Output of a DFT surrogate (not first-principles results)

With ML-DFT (r2SCAN), we obtain for Sr3CaI3ClF4 (space group P4/nmm) a static dielectric constant of 8.7.
With ML-r2SCAN and r2SCAN+rVV10, we obtain for Na6ErBiBr12 (space group C2/c) a static dielectric constant of 7.2.
With ML-r2SCAN+U and HSE06, we obtain for Cs2MnFeH6 (space group C2/m) a static dielectric constant of 8.4.
Calculations on BaU2O6 (space group Pnma) with ML-r2SCAN+U, with HSE06's ε∞ yield a static dielectric constant of 18.3.
Calculations on K2Ca(CS3)2 (space group R-3) with ML-DFT (r2SCAN) yield a static dielectric constant of 6.9.
With ML-r2SCANh, we obtain for LaAlMoO6 (space group P312) a static dielectric constant of 33.8.
With ML-r2SCAN+U and HSE06, we obtain for CoInS3 (space group P-1) a static dielectric constant of 15.0.
Calculations on GeMgO4 (space group I4_1md) with ML-r2SCAN+U, with HSE06's ε∞ yield a static dielectric constant of 11.2.
Calculations on Cd2Si2As3P (space group C2) with ML-r2SCANh yield a static dielectric constant of 12.3.
With ML-r2SCAN+U and HSE06, we obtain for CoV2O4 (space group C222_1) a static dielectric constant of 14.8.
Calculations on Mg2SiO4 (magnesium orthosilicate) (space group Pnma) with ML-DFT (r2SCAN) yield a static dielectric constant of 6.9.
With ML-r2SCAN and r2SCAN+rVV10, we obtain for Ca16Al3As10Au5S6 (space group Ibam) a static dielectric constant of 18.5.
With ML-DFT (r2SCAN), we obtain for Na5GdMo4O16 (space group I4_1/a) a static dielectric constant of 8.5.
With ML-r2SCANh, we obtain for NaCe3S6 (space group Cmc2_1) a static dielectric constant of 19.6.
With ML-r2SCAN+U, we obtain for Na2MnO3 (space group Aem2) a static dielectric constant of 9.2.
Calculations on Gd2AlSbO7 (space group Imma) with ML-r2SCAN, with HSE06's ε∞ yield a static dielectric constant of 18.7.
With ML-DFT (r2SCAN), we obtain for Pb3HfTi2O9 (space group P2_1) a static dielectric constant of 77.
With ML-DFT (r2SCAN), we obtain for TlCaO4 (space group C2/c) a static dielectric constant of 12.1.
Calculations on Dy3MoO6(BO3) (space group R3m) with ML-DFT (r2SCAN) yield a static dielectric constant of 12.7.
With ML-r2SCAN+U and HSE06, we obtain for Sr3Fe2O6 (space group I4/mmm) a static dielectric constant of 17.7.
With ML-r2SCAN+rVV10 and HSE06, we obtain for KCoSe2 (space group C2/c) a static dielectric constant of 9.8.
With ML-DFT (r2SCAN), we obtain for Ba3SrTa2O9 (space group P6_3/mmc) a static dielectric constant of 25.7.
With ML-DFT (r2SCAN), we obtain for Li4Mg3Zn9In4Te5S15 (space group P4_2/mmc) a static dielectric constant of 9.3.
Calculations on Y2Fe2Te5 (space group Cmc21) with ML-r2SCAN and PBEsol+U yield a static dielectric constant of 21.2.
Calculations on Cs2FeF5 (space group P4/mmm) with ML-r2SCAN+U+rVV10 and HSE06 yield a static dielectric constant of 6.8.
With ML-r2SCAN and r2SCAN+rVV10, we obtain for Fr8Ni3PdCl20 (space group P1) a static dielectric constant of 6.9.
With ML-DFT (r2SCAN), we obtain for HgAs2O6 (space group P-31m) a static dielectric constant of 12.6.
Calculations on KLuS2 (potassium lutetium sulfide) (space group R-3m) with ML-DFT (r2SCAN) yield a static dielectric constant of 10.9.
With ML-HSE06+D3, we obtain for MgSbTe2Cl (space group P2_1/m) a static dielectric constant of 19.5.
With ML-r2SCAN and r2SCAN+rVV10, we obtain for BaSrCa2Sb2S (space group I4mm) a static dielectric constant of 20.9.
Calculations on Na2UTeO7 (space group Imma) with ML-DFT (r2SCAN) yield a static dielectric constant of 12.9.
With ML-hybrid DFT (HSE06), we obtain for La4CeAl3N8 (space group P3_121) a static dielectric constant of 26.2.